crystal & symmetry & functional & resistivity–mean free path product along the worst axis [×10⁻¹⁶ Ω m²] \\
\hline
Y4Ta2Zn12SbPd4 & P6/mmm & ML-r2SCAN & 39.2 \\
SrBiMn₂O₆ & Cm, no. 8 & ML-r2SCAN+U & 34.3 \\
Cr₅Mg₃C & P6₃/mcm, no. 193 & ML-r2SCAN & 69 \\
BaCr₂Se₃ & Cmcm, no. 63 & ML-r2SCAN & 291 \\
Ca₄PtAgAu₂ & R-3m, no. 166 & ML-r2SCAN & 11.8 \\
Sr₃Eu₂Cu₄Ni₄ & P6₃mc, no. 186 & ML-r2SCAN & 43.2 \\
MgInGe₂ & P4/mmm, no. 123 & ML-r2SCAN & 8.2 \\
CaTiCoSi₂ & I-4m2, no. 119 & ML-r2SCAN & 32.5 \\
YZr₂Pt₉ & P4/mmm, no. 123 & ML-r2SCAN & 28.2 \\
Ba₂Pt₄Zn₃Sb & P-4m2, no. 115 & ML-r2SCAN & 56 \\
Sc₂NbGa₆SiRh₈ & I4₁22, no. 98 & ML-r2SCAN & 40.9 \\
Nb3WSe2Te6 & Imm2 & ML-r2SCAN+rVV10 & 210 \\